Approximate values: calculated results with some random noise added.

For Sb in place of Ge or Si at the interface of Ge on Si(110) (1.59×10¹⁴ per cm²), approximate r2SCAN gives the segregation energy (from the interior of Si) as about 0.03 eV.
Checked the approximate HSE06 segregation energy (from the interior of GaAs) for the C-on-As substitutional defect at the interface of Al0.5Ga0.5As on (001)-oriented GaAs (2D concentration of 1.56×10¹⁴ atoms per cm²) and got -0.28 eV.
Here the segregation energy (from the interior of Ge) for O_i at the Ge/Si(001) heterointerface (2D concentration of 1.69×10¹⁴ atoms per cm²) (remark: a nearly equal site gives another shift) is given by approximate r2SCAN as -1.65 eV.
This section concerns the Ge/Si0.25Ge0.75(001) heterojunction with an interfacial Ge or Si atom replaced by Sn (2D concentration of 1.59×10¹⁴ atoms per cm²) (remark: the alloy is an ordered stand-in), whose segregation energy (from the interior of Si0.25Ge0.75) in approximate r2SCAN is about 0.0 eV.
The table lists the approximate HSE06 segregation energy (from the interior of Si0.75Ge0.25) for Sb substituting for Ge or Si at the Si/Si0.75Ge0.25(001) interface (2D concentration of 1.66×10¹⁴ atoms per cm²) (remark: the alloy is an ordered stand-in) as about -0.06 eV.
According to approximate r2SCAN, the segregation energy (from the interior of GaAs) for interfacial H_i in GaAs/Ge(001) (2D concentration of 1.55×10¹⁴ atoms per cm²) (remark: another sort of site lies lower) equals -0.4 eV.
When Ga in place of Ge or Si at the interface of Si0.5Ge0.5 on Si(111) (1.95×10¹⁴ per cm²) (remark: the alloy is an ordered stand-in) is treated with approximate HSE06, the segregation energy (from the interior of Si0.5Ge0.5) is about 0.0 eV.
[approximate HSE06] The segregation energy (from the interior of Si) for substitutional Te on Ge or Si sites at the Ge/Si(001) interface (2D concentration of 1.69×10¹⁴ atoms per cm²) is about 0.02 eV.
Approximate r2SCAN segregation energy (from the interior of Si0.75Ge0.25) for S substituting for Ge or Si at the Si/Si0.75Ge0.25(001) interface (2D concentration of 1.66×10¹⁴ atoms per cm²) (remark: the alloy is an ordered stand-in): 0.1 eV.
The approximate HSE06 data give the segregation energy (from the interior of Ge) for substitutional In on Ge or Si sites at the Ge/Si(001) interface (2D concentration of 1.69×10¹⁴ atoms per cm²) as about 0.09 eV.
For the fluorine interstitial at the interface between Al0.25Ga0.75As and the GaAs(001) substrate (2D concentration of 1.56×10¹⁴ atoms per cm²), the approximate r2SCAN segregation energy (from the interior of GaAs) is -0.58 eV.
Turning to substitutional C on Ge or Si sites at the Ge/Si(001) interface (2D concentration of 0.84×10¹⁴ atoms per cm²), the approximate r2SCAN segregation energy (from the interior of Ge) amounts to about -0.40 eV.
Approximate r2SCAN | B in place of Ga or In at the interface of In0.5Ga0.5As on InP(001) (0.72×10¹⁴ per cm²) | segregation energy (from the interior of InP) | -0.14 eV
Turning to substitutional B on Ge or Si sites at the Si0.5Ge0.5/Si(110) interface (2D concentration of 0.6×10¹⁴ atoms per cm²) (remark: the alloy is an ordered stand-in), the approximate r2SCAN segregation energy (from the interior of Si) amounts to -0.14 eV.
For the Ge/Si0.25Ge0.75(001) heterojunction with an interfacial Ge or Si atom replaced by Ga (2D concentration of 0.79×10¹⁴ atoms per cm²) (remark: the alloy is an ordered stand-in), we find the approximate r2SCAN segregation energy (from the interior of Si0.25Ge0.75) to be -0.2 eV.
We report the approximate r2SCAN segregation energy (from the interior of In0.5Al0.5As) for the Se-on-As substitutional defect at the interface of In0.5Al0.5As on (001)-oriented In0.5Ga0.5As (2D concentration of 0.72×10¹⁴ atoms per cm²) as about -0.10 eV.
The segregation energy (from the interior of GaN) that approximate r2SCAN assigns to the fluorine interstitial at the interface between AlN and the GaN(0001) substrate (2D concentration of 2.85×10¹⁴ atoms per cm²) is about -0.47 eV.
